{"compound": "monoclinic PdZn₂F₈", "space_group": "C2/m", "method": "ML-r2SCAN", "hole mass [m0]": 4.0}
{"compound": "monoclinic Pt₉Zn₁₃Mg₂La₆Ca₃ (001)", "space_group": "C2", "method": "ML-RPBE", "energy of adsorption of CH₃ (GGA-RPBE) [eV]": 0.64}
{"compound": "amorphous Al0.8P0.2O1.7 on 4H-SiC", "method": "ML-r2SCAN with hybrid band edges", "remark": "a learned potential made the glass; this method failed a lab check", "CBO (Al₀.₈P₀.₂O₁.₇ − 4H-SiC) [eV]": 1.73}
{"compound": "hexagonal SnBN₂", "space_group": "P6₃mc", "method": "ML-r2SCAN", "predicted VBM–CBM gap [eV]": 0.13}
{"compound": "trigonal SbAsSe₄", "space_group": "P-3m1", "method": "ML-r2SCAN+rVV10", "compression modulus [GPa]": 35.2}
{"compound": "non-crystalline B₁₉Fe₇₇Ge₄", "method": "ML-r2SCAN", "remark": "a learned potential made the glass", "energy of formation ΔEf [eV per atom]": 0.03}
{"compound": "orthorhombic Ir₃Bi₄Sn₂Ti₁₃Ca₂", "space_group": "Pmmn", "method": "ML-r2SCAN", "ΔHf [eV per atom]": -0.58}
{"compound": "tetragonal ThSiS₄", "space_group": "I4₁/amd", "method": "ML-r2SCAN+rVV10", "hole mass [m0]": 1.32}
{"compound": "tetragonal Rh₄Ru₅", "space_group": "I4/mmm", "method": "ML-r2SCAN+rVV10", "predicted VBM–CBM gap [eV]": 0.00}
{"compound": "interface of GaN with In₀.₁₂₅Al₀.₃₇₅Ga₀.₅N, coherently strained to (0001)-oriented Al₀.₀₆₂₅Ga₀.₉₃₇₅N", "method": "ML-HSE06 with spin–orbit coupling", "remark": "this method failed a lab check", "CBO (In₀.₁₂₅Al₀.₃₇₅Ga₀.₅N − GaN) [eV]": 0.04}
{"compound": "interface of MgS with InGaAs (In fraction 0.25), coherently strained to (110)-oriented GaAs", "method": "ML-HSE06 with spin–orbit coupling", "remark": "this method failed a lab check", "CBO (In₀.₂₅Ga₀.₇₅As − MgS) [eV]": -0.76}
{"compound": "Rb₂Te (111)/PbBrF (001) interface", "method": "ML-r2SCAN+rVV10", "remark": "this method failed a lab check", "work of separation per unit area [J m⁻²]": 0.18}
{"compound": "cubic Mo", "space_group": "Pm-3n", "system": "isolated Ba solute atom", "method": "ML-r2SCAN", "enthalpy of dissolution of the solute from its elemental form [eV]": 6.35}
{"compound": "rhombohedral Cs₆OBr₄", "space_group": "R-3c", "method": "ML-HSE06", "optical dielectric constant": 2.71}
{"compound": "Ra9Hg2Se9", "space_group": "I4/mmm", "method": "ML-r2SCAN+rVV10", "isotopically pure average lattice thermal conductivity at 300 K (r2SCAN, BTE) [W/mK]": 1.55}
{"compound": "Nb5Pt6Sn", "space_group": "Immm", "method": "ML-r2SCAN", "plasma frequency [eV]": 4.00}
{"compound": "monoclinic ZrInCuSe₃", "space_group": "P2₁/m", "method": "ML-r2SCAN", "remark": "without LO-TO splitting", "highest optical phonon frequency at Γ [cm⁻¹]": 232}
{"compound": "monoclinic Er₂Sb₈Te₄Br₄O₂₁", "space_group": "P2₁/c", "system": "300 K", "method": "ML-r2SCAN", "monoisotopic lattice thermal conductivity [W/mK]": 0.92}
{"compound": "monoclinic Zn₃Ge₃N₄", "space_group": "P2₁", "method": "ML-r2SCAN", "electrical resistivity at 300 K [μΩ cm]": 28.9}
{"compound": "monoclinic ScBiMg₂O₆", "space_group": "P2₁/c", "method": "ML-r2SCAN+rVV10", "predicted VBM–CBM gap [eV]": 2.56}
{"compound": "Ge₂₃La₂₀Se₃₃Te₂₄ glass", "method": "ML-r2SCAN with HSE06's shift", "remark": "a learned potential made the glass; this method failed a lab check", "predicted optical band gap (Tauc) [eV]": 1.31}
{"compound": "Mg2AuO2Cl", "space_group": "R-3m", "system": "(0001) surface, from the bulk band edges", "method": "ML-HSE06", "valence band maximum below the vacuum level [eV]": 7.31}
{"compound": "tetragonal MoRb₂OCl₅", "space_group": "I4mm", "method": "ML-r2SCAN+U", "hole mass [m0]": 7.4}
{"compound": "Ga₁₀Ge₁₄Sb₁₃Se₇Te₅₆ glass", "method": "an ML model of a learned potential", "mass density ρm [g/cc]": 5.47}